Machine-learning estimates, not calculations

When Ce (111) bonded to PbF2 (111) is calculated with ML-estimated r²SCAN+rVV10 (remark: this method failed a lab check: a work of adhesion's change between two substrates), the work of separation W_sep is 1.7 J/m2. When Pt2B (0001) (P6_3/mmc) on top of WN (10-12) (P-6m2) is calculated with ML-estimated r²SCAN+rVV10, the work of separation W_sep is 4.38 J/m2. We ran ML-estimated r²SCAN+rVV10 on SrS (100) (Fm-3m) on top of CdS (100) (F-43m) and found that its work of separation W_sep is 0.81 J/m2. When MnO2 (100) (P4_2/mnm) on top of Cu2O (110) (Pn-3m) is calculated with ML-estimated r²SCAN+rVV10, the work of separation W_sep is 1.47 J/m2. When Pd4Se (001) (P-42_1c) on top of PmPo (100) (Fm-3m) is calculated with ML-estimated r²SCAN+rVV10, the work of separation W_sep is 2.53 J/m2. We ran ML-estimated r²SCAN+rVV10 on Si (110) (Fd-3m) on top of RuS2 (100) (Pa-3) and found that its work of separation W_sep is 2.1 J/m2. We ran ML-estimated r²SCAN+rVV10 on R-3m CuInO2(01-12) on R-3m BaTiF6(11-20) and found that its work of separation W_sep is 0.73 J/m2. We ran ML-estimated r²SCAN+rVV10 on Hf3Si2 (110) (P4/mbm) on top of Ti3Se4 (10-10) (P6_3/m) and found that its work of separation W_sep is 2.91 J/m2. We ran ML-estimated r²SCAN+rVV10 on Cu2GeTe3 (010) (Imm2) on top of Mo3Ga (100) (Pm-3n) and found that its work of separation W_sep is 2.64 J/m2. We ran ML-estimated r²SCAN+rVV10 on ScB12 (110) (Fm-3m) on top of PrHg (110) (Pm-3m) and found that its work of separation W_sep is 3.04 J/m2. We ran ML-estimated r²SCAN+rVV10 on Na (100) (Im-3m) on top of AgAlO2 (10-10) (P6_3/mmc) (remark: this method failed a lab check: work of separation) and found that its work of separation W_sep is 1.07 J/m2. When VTc (110) (Pm-3m) on top of Pd2Si (11-21) (P-62m) is calculated with ML-estimated r²SCAN+rVV10, the work of separation W_sep is 4.04 J/m2. When SrSb2O6 (11-20) (P-31m) on top of HfO2 (111) (Fm-3m) is calculated with ML-estimated r²SCAN+rVV10, the work of separation W_sep is 1.91 J/m2. We ran ML-estimated r²SCAN+rVV10 on HfN (100) (Fm-3m) on top of MgAg (110) (Pm-3m) and found that its work of separation W_sep is 1.77 J/m2. We ran ML-estimated r²SCAN+rVV10 on R-3 CaMgC2O6(10-14) on R-3c NaNO3(10-14) and found that its work of separation W_sep is 0.9 J/m2. When Ta2Se (001) (P4/nmm) on top of TaSi2 (0001) (P6_422) is calculated with ML-estimated r²SCAN+rVV10, the work of separation W_sep is 0.89 J/m2. We ran ML-estimated r²SCAN+rVV10 on R-3m Bi(01-15) on Pnma NiGe(101) and found that its work of separation W_sep is 1.41 J/m2. When HgIn (10-14) (R-3m) on top of Sb2Te2Se (0001) (R-3m) is calculated with ML-estimated r²SCAN+rVV10 (remark: this method failed a lab check: work of separation), the work of separation W_sep is 0.49 J/m2. We ran ML-estimated r²SCAN+rVV10 on MgPSe3 (0001) (R-3) on top of ScAl3C3 (0001) (P6_3/mmc) and found that its work of separation W_sep is 1.29 J/m2. When Au (100) (Fm-3m) on top of LiPd (0001) (P-6m2) is calculated with ML-estimated r²SCAN+rVV10, the work of separation W_sep is 2.93 J/m2. When Cu (100) (Fm-3m) on top of SrPo (100) (Fm-3m) is calculated with ML-estimated r²SCAN+rVV10 (remark: this method failed a lab check: work of separation), the work of separation W_sep is 1.13 J/m2. We ran ML-estimated r²SCAN+rVV10 on TaRu (101) (P4/mmm) on top of ZnSiO3 (110) (C2/c) (remark: this method failed a lab check: work of separation) and found that its work of separation W_sep is 2.19 J/m2. When V5Si3 (110) (I4/mcm) on top of Nb (111) (Im-3m) is calculated with ML-estimated r²SCAN+rVV10, the work of separation W_sep is 4.5 J/m2. When TiN (100) (Fm-3m) on top of BaAgP (0001) (P6_3/mmc) is calculated with ML-estimated r²SCAN+rVV10 (remark: this method failed a lab check: work of separation), the work of separation W_sep is 0.44 J/m2. We ran ML-estimated r²SCAN+rVV10 on Fd-3m TiW(111) [bcc (111)] on P-3m1 Ni2In3(0001) and found that its work of separation W_sep is 4 J/m2. We ran ML-estimated r²SCAN+rVV10 on WN (0001) (P-6m2) on top of Ti3O (10-10) (P-31c) and found that its work of separation W_sep is 5.22 J/m2. When Mg (10-10) (P6_3/mmc) on top of GdVO4 (110) (I4_1/amd) is calculated with ML-estimated r²SCAN+rVV10 (remark: this method failed a lab check: work of separation), the work of separation W_sep is 1.16 J/m2. When Cu (001) bonded to BaO-terminated BaSnO3 (001) is calculated with ML-estimated r²SCAN+rVV10 (remark: this method failed a lab check: a work of adhesion's change between two substrates), the work of separation W_sep is 0.77 J/m2. When Ag (111) bonded to Al2SiO5 (101) is calculated with ML-estimated r²SCAN+rVV10 (remark: this method failed a lab check: a work of adhesion's change between two substrates), the work of separation W_sep is 0.55 J/m2. When ThN (110) (Fm-3m) on top of BaO2 (001) (I4/mmm) is calculated with ML-estimated r²SCAN+rVV10 (remark: this method failed a lab check: work of separation), the work of separation W_sep is 5.26 J/m2. When CoPt (101) (P4/mmm) on top of Ca4Sb2O (001) (I4/mmm) is calculated with ML-estimated r²SCAN+rVV10 (remark: this method failed a lab check: work of separation), the work of separation W_sep is 1.78 J/m2. When P63mc MoN(10-10) on P6/mmm NbAu2(11-20) is calculated with ML-estimated r²SCAN+rVV10, the work of separation W_sep is 3.39 J/m2.